Neural-network predictions for possibly hypothetical materials

Task: estimate the ML-DFT-r2SCAN result for Be$_{6}$BC$_{2}$ in Immm.
Answer: modulus of elasticity in shear 194 GPa

Q: What does ML-DFT-PBEsol give for the (001) ZnCu$_{2}$Sr surface in Pmmn?
A: The surface energy σ is 0.65 J m⁻².

Q: What does ML-DFT-r2SCAN give for Am$_{2}$NpN$_{4}$ in Pbam?
A: The predicted band gap E$_{g}$ is 0.00 eV.

Q: What does ML-DFT-r2SCAN give for non-crystalline Ge$_{16}$Se$_{66}$Zn$_{18}$ (remark: a learned potential made the glass)?
A: The static dielectric constant is 9.7.

Task: estimate the ML-DFT-r2SCAN result for a neutral Sr-site vacancy in RhSrAs$_{2}$ in Imm2 (at the Sr-rich extreme).
Answer: E$_{f}$ 3.77 eV

Q: What does ML-DFT-r2SCAN give for ZrB12 on CdS(10-10)?
A: The interfacial energy is 1.38 J m⁻².

Q: What does ML-r²SCAN with HSE06 band edges give for Zr$_{3}$Ga$_{2}$/α-Ga$_{2}$O$_{3}$(11$\bar{2}$0) (remark: this method failed a lab check)?
A: The E$_{c}$ − E$_{F}$ at the interface is 0.27 eV.

Q: What does ML-r²SCAN+rVV10 give for Ce$_{15}$Zr$_{5}$Te$_{16}$Pt$_{4}$ in R3m?
A: The bulk modulus K is 66 GPa.

Q: What does ML-r²SCAN+rVV10 give for P63/mmc PtSn(10-11) on Ia-3d Y3Al5O12(100) (remark: this method failed a lab check)?
A: The interfacial work of separation is 1.29 J m⁻².

Task: estimate the ML-HSE06, on the structure from r²SCAN+U result for VMnO$_{3}$ in Pnma.
Answer: optical permittivity ε$_{opt}$ 6.99

Q: What does ML-r²SCAN+rVV10 with HSE06 band edges give for InP(110) covered by TiRu(111) (remark: this method failed a lab check)?
A: The E$_{c}$ − E$_{F}$ at the interface is 0.37 eV.

Q: What does ML-r²SCAN+rVV10 give for a MoGe$_{2}$(100)/Pr$_{2}$O$_{2}$Te(103) junction (remark: this method failed a lab check)?
A: The interfacial work of separation is 1.21 J m⁻².

Task: estimate the ML-r²SCAN with HSE06 band edges result for TaNi$_{2}$Ga/AlGaAs$_{2}$(110) (remark: this method failed a lab check).
Answer: E$_{c}$ − E$_{F}$ at the interface 0.82 eV

Task: estimate the ML-r²SCAN+rVV10 result for the (110) half-Heusler IrTaGe surface.
Answer: surface energy σ 2.87 J m⁻²

Task: estimate the ML-DFT-r2SCAN result for Al$_{2}$CuLa$_{8}$ in C2/m.
Answer: predicted band gap E$_{g}$ 0.00 eV

Q: What does ML-DFT-r2SCAN give for Cs3Zr3Cu2HgSe9 in P-1?
A: The effective mass of holes is 1.86 m₀.

Q: What does ML-DFT-r2SCAN give for ZrMgAl in P-6m2?
A: The bulk modulus K is 85 GPa.

Task: estimate the ML-DFT-HSE06 result for SnRhLi$_{4}$O$_{6}$ in C2.
Answer: predicted band gap E$_{g}$ 1.66 eV

Q: What does ML-r²SCAN+rVV10 give for the Ir(111)/Ru-terminated RuSi(111) interface (remark: this method failed a lab check)?
A: The interfacial work of separation is 4.11 J m⁻².

Q: What does ML-DFT-r2SCAN give for amorphous SiO2/HfO2 with an oxide layer of 50% W and 50% Y (remark: a learned potential made the glass; this method failed a lab check; the HfO2 is largely crystalline)?
A: The V$_{t}$ shift is -0.237 V.

Task: estimate the ML-r²SCAN+rVV10 with HSE06 band edges result for the Li(110)/SrMoO$_{4}$(112) interface.
Answer: E$_{c}$ − E$_{F}$ at the interface 0.45 eV

Task: estimate the ML-r²SCAN+rVV10 result for amorphous Sn65In24Ga11 oxide (remark: a learned potential made the glass).
Answer: per-atom formation energy -1.78 eV per atom

Q: What does ML-r²SCAN+U and HSE06 give for BMo$_{2}$RhO$_{6}$ in Pmmn?
A: The low-frequency dielectric constant is 10.4.

Q: What does ML-DFT-HSE06 give for Mg on Ge's site in GeS in Pnma (remark: further charges may be stable)?
A: The (1−/0) defect level above the top of the valence band is 1.61 eV.

Q: What does ML-r²SCAN+rVV10 give for NaCs$_{2}$AsS$_{4}$ in C2/m?
A: The bulk modulus K is 18.0 GPa.

Task: estimate the ML-r²SCAN+rVV10 result for a LaMg$_{3}$(111)/InP(110) junction (remark: this method failed a lab check).
Answer: interfacial work of separation 1.93 J m⁻²

Task: estimate the ML-r²SCAN+rVV10 with HSE06 band edges result for a Ge antisite on the Mg site in Mg$_{4}$GeS$_{6}$ in Cc (at the defect's most favorable μ limit) (remark: further charges may be stable).
Answer: midgap formation energy 0.74 eV

Q: What does ML-r²SCAN+rVV10 with HSE06 band edges give for TlBiTe$_{2}$(10$\bar{1}$4) covered by TiN(100) (remark: this method failed a lab check)?
A: The E$_{c}$ − E$_{F}$ at the interface is -0.66 eV.

Q: What does ML-r²SCAN with HSE06 band edges give for As at the P position in LaSiP$_{3}$ in P2$_{1}$/c (at the defect's most favorable μ limit) (remark: further charges may be stable)?
A: The midgap formation energy is -0.05 eV.

Q: What does ML-DFT-r2SCAN give for InCo$_{3}$Ta$_{2}$ in P6$_{3}$/mmc?
A: The modulus of elasticity in shear is 68 GPa.

Task: estimate the ML-r²SCAN+rVV10 result for the TiAl(101)/rutile-structured SiO$_{2}$(100) interface (remark: this method failed a lab check).
Answer: interfacial work of separation 0.56 J m⁻²

Q: What does ML-HSE06+SOC give for the Al$_{x}$Ga$_{1-x}$P (x = 0.25)/Al$_{x}$Ga$_{1-x}$P (x = 0.9375) heterojunction, coherently strained to (001)-oriented GaAs (remark: this method failed a lab check)?
A: The valence-band offset (first layer minus the second layer) is 0.42 eV.